YFe2Si2 (I4/mmm), neutral Y vacancy, Y-rich by ML-r²SCAN → energy of formation 4.75 eV